K2Gd2SeS3 (space group P2); ML-HSE06; estimated band-gap energy: 2.96 eV
KAlGa3GeSe4S4 (space group R3m); ML-HSE06; estimated band-gap energy: 0.40 eV
Cd5S4Se (space group I-4); ML-G0W0 with spin-orbit coupling; estimated band-gap energy: 2.18 eV
Ag3Te4Cl (space group C2); ML-HSEsol; estimated band-gap energy: 0.57 eV
Na3Zn2GaS2O11 (space group P-1); ML-HSE06; estimated band-gap energy: 5.60 eV
Hg3CrO2F6 (space group P-3m1); ML-HSE06; estimated band-gap energy: 2.85 eV
ZnNiTcO4 (space group Imma); ML-HSE06; estimated band-gap energy: 2.88 eV
calcium nitride bromide (space group P6_3/mmc); ML-DD-r²SCANH with spin-orbit coupling; estimated band-gap energy: 4.18 eV